Estimated by a model fitted to DFT

compound  functional  remark  work of separation [J/m²]
Fm-3m Cu(111) deposited on I-42m Ag$_2$BaGeS$_4$(001)  surrogate r²SCAN+rVV10  this method failed a lab check: work of separation  1.07
Pm-3m HoMg(110) deposited on Fd-3m LaPt$_2$(110)  surrogate r²SCAN+rVV10  -  2.97